Estimates from a network trained on simulations for known or invented materials:

Calculations on a film of BiF₃(010) on TlAlS₂(0001) (P6₃/mmc) with ML-r²SCAN+rVV10 (remark: this method failed a lab check) yield a work of separation of 0.28 J m-2.

Calculations on a film of MgAl₂O₄(110) on BaS(100) with ML-r²SCAN+rVV10 (remark: this method failed a lab check) yield a work of separation of 0.86 J m-2.

With ML-r²SCAN+rVV10, we obtain for a film of WB(001) on K₂Se₃(010) (remark: this method failed a lab check) a work of separation of 1.30 J m-2.

Calculations on a film of InGaO₃(0001) on HfB₁₂(111) with ML-r²SCAN+rVV10 (remark: this method failed a lab check) yield a work of separation of 2.68 J m-2.

Calculations on P42/nmc HfO2(001) on I-4 ZnIn2Se4(100) with ML-r²SCAN+rVV10 (remark: this method failed a lab check) yield a work of separation of 0.41 J m-2.

With ML-r²SCAN+rVV10, we obtain for a film of TiIr₃(100) on Ni₃P(110) (remark: this method failed a lab check) a work of separation of 4.08 J m-2.

Calculations on a film of GaAs(110) on NiTe₂(0001) with ML-r²SCAN+rVV10 (remark: this method failed a lab check) yield a work of separation of 0.42 J m-2.

With ML-r²SCAN+rVV10, we obtain for I-42d MgGeAs2(100) on F-43m NbRuSb(110) (remark: this method failed a lab check) a work of separation of 1.94 J m-2.

Calculations on a film of IrP₃(110) on MgCl₂(0001) with ML-r²SCAN+rVV10 (remark: this method failed a lab check) yield a work of separation of 0.24 J m-2.

Calculations on a film of SrF₂(110) on BaF₂(111) with ML-r²SCAN+rVV10 (remark: this method failed a lab check) yield a work of separation of 0.62 J m-2.

With ML-r²SCAN+rVV10, we obtain for a film of SnO₂(101) on CdF₂(111) (remark: this method failed a lab check) a work of separation of 1.62 J m-2.

Calculations on a film of SrBi₂O₄(100) on Rb₂Te(111) with ML-r²SCAN+rVV10 (remark: this method failed a lab check) yield a work of separation of 0.19 J m-2.

With ML-r²SCAN+rVV10, we obtain for a film of ZrS₃(001) on CaTe(100) (remark: this method failed a lab check) a work of separation of 0.31 J m-2.

With ML-r²SCAN+rVV10, we obtain for F-43m CdS(110) on P63mc AlN(11-20) (remark: this method failed a lab check) a work of separation of 0.89 J m-2.

Calculations on a film of Pd₇Se₄(100) on Ti₂GaC(0001) with ML-r²SCAN+rVV10 (remark: this method failed a lab check) yield a work of separation of 4.34 J m-2.

With ML-r²SCAN+rVV10, we obtain for P42/mnm IrO2(100) on I41/a CaMoO4(001) (remark: this method failed a lab check) a work of separation of 1.45 J m-2.

With ML-r²SCAN+rVV10, we obtain for a film of NdHg(100) on TiC(100) (remark: this method failed a lab check) a work of separation of 2.37 J m-2.

Calculations on P63/mcm Y5Si3(0001) on P4/nmm BiOCl(001) with ML-r²SCAN+rVV10 (remark: this method failed a lab check) yield a work of separation of 1.48 J m-2.

With ML-r²SCAN+rVV10, we obtain for a film of Be(0001) on YInO₃(112̄0) (remark: this method failed a lab check) a work of separation of 1.50 J m-2.

With ML-r²SCAN+rVV10, we obtain for a film of SrHCl(001) on CuSbS₂(001) (remark: this method failed a lab check) a work of separation of 0.27 J m-2.

With ML-r²SCAN+rVV10, we obtain for a film of Ni₃P(110) on Au(111) (remark: this method failed a lab check) a work of separation of 2.25 J m-2.

Calculations on a film of IrO₂(101) on Cd₂GeAs₄(100) with ML-r²SCAN+rVV10 (remark: this method failed a lab check) yield a work of separation of 1.50 J m-2.

With ML-r²SCAN+rVV10, we obtain for R-3m YOF(01-12) on Fm-3m ScAs(100) (remark: this method failed a lab check) a work of separation of 0.89 J m-2.

Calculations on a film of MgPSe₃(0001) on α-W(100) with ML-r²SCAN+rVV10 (remark: this method failed a lab check) yield a work of separation of 2.91 J m-2.

Calculations on P-3m1 SrMg2Sb2(0001) on Pm-3m LaAlO3(110) with ML-r²SCAN+rVV10 (remark: this method failed a lab check) yield a work of separation of 0.94 J m-2.

With ML-r²SCAN+rVV10, we obtain for a film of Pd₃S(110) on TiSe₂(0001) (remark: this method failed a lab check) a work of separation of 1.18 J m-2.

Calculations on a film of BaI₂(001) on GaAs(110) with ML-r²SCAN+rVV10 (remark: this method failed a lab check) yield a work of separation of 0.31 J m-2.

Calculations on R-3m GeSb2Te4(0001) on P42/m La2Pd2O5(111) with ML-r²SCAN+rVV10 (remark: this method failed a lab check) yield a work of separation of 0.66 J m-2.

With ML-r²SCAN+rVV10, we obtain for a film of Al(100) on Y₃Al₅O₁₂(110) (remark: this method failed a lab check) a work of separation of 1.59 J m-2.

Calculations on a film of Zr(0001) on MgPSe₃(0001) with ML-r²SCAN+rVV10 (remark: this method failed a lab check) yield a work of separation of 2.95 J m-2.

With ML-r²SCAN+rVV10, we obtain for a film of LiZn(100) on monoclinic Ga₂O₃(100) (remark: this method failed a lab check) a work of separation of 1.13 J m-2.

Calculations on P63/mmc K3P(0001) on I4/mmm Sr4P2O(101) with ML-r²SCAN+rVV10 (remark: this method failed a lab check) yield a work of separation of 0.79 J m-2.